Ce4Cs4S5Se6Si (P-3, no. 147) by ML-HSE06 hybrid DFT → electronic permittivity 4.93
CuMg14O16Y (P4/mmm, no. 123) by ML-HSE06 hybrid DFT → electronic permittivity 3.19
CMn2O12Pb4 (R-3m, no. 166) by ML-r2SCANh → electronic permittivity 6.52
AlO6TeY (P-31c, no. 163) by ML-r2SCAN meta-GGA → electronic permittivity 3.48
SrFe2(PO4)2 (P-1) by ML-HSE06 hybrid DFT → electronic permittivity 2.91
FO4VZr (Imma, no. 74) by ML-HSE06 hybrid DFT → electronic permittivity 3.82
Al3Ca4N6Na (Im-3m, no. 229) by ML-r2SCAN meta-GGA → electronic permittivity 4.94
GeKSe3 (P-3m1, no. 164) by ML-r2SCAN and r2SCAN+rVV10 → electronic permittivity 6.13
LiLa2HO3 (Immm) by ML-HSE06 hybrid DFT → electronic permittivity 4.66
Br5Cs2NaPb (Cmc2_1, no. 36) by ML-r2SCAN meta-GGA → electronic permittivity by r2SCAN 3.24
Cr2NaO11Sc2Y (Imm2, no. 44) by ML-HSE06 hybrid DFT → electronic permittivity 3.77
LaCo3Cr4O12 (Pnma) by ML-HSE06, on the structure from r2SCAN+U → electronic permittivity 5.89
CuHoS2 (Pnma, no. 62) by ML-r2SCAN meta-GGA → electronic permittivity 7.14
GaSbO4 (Cmmm) by ML-r2SCAN meta-GGA → electronic permittivity 4.09
BiCaNO5 (I4/mmm, no. 139) by ML-r2SCANh → electronic permittivity 3.42
O6TiZr2 (Pbcn, no. 60) by ML-HSE06 hybrid DFT → electronic permittivity 4.85
Ba2O12RuTeW2 (Cc, no. 9) by ML-HSE06 hybrid DFT → electronic permittivity 4.33
ordered ZnSn0.5Si0.5As2 (I-4, no. 82) by ML-HSE06 hybrid DFT → electronic permittivity 11.0
Sn2CdTiSe4 (Pmn21) by ML-HSEsol → electronic permittivity 10.7
MgTeO4 (P2/c) by ML-r2SCAN meta-GGA → electronic permittivity by r2SCAN 3.61
MgGaBrGe (Pca21) by ML-r2SCAN meta-GGA → electronic permittivity 8.8
AlB4F16V (C2/m, no. 12) by ML-r2SCAN+U and HSE06 → electronic permittivity 1.86
B2HfO5 (Cmcm, no. 63) by ML-r2SCAN meta-GGA → electronic permittivity 3.14
O18Sr6W3Y2 (R-3m, no. 166) by ML-HSE06 hybrid DFT → electronic permittivity 3.97